# Values estimated by a neural network for possibly hypothetical materials (not first-principles results)

With ML-r2SCAN with HSE06 band edges, we obtain for the ScIr/GaN(0001) metal-semiconductor junction (remark: this method failed a lab check) an electron injection barrier of 0.64 eV.

Calculations on ScGe on ZnO(000-1) with ML-r2SCAN with HSE06 band edges (remark: this method failed a lab check) yield an electron injection barrier of 0.01 eV.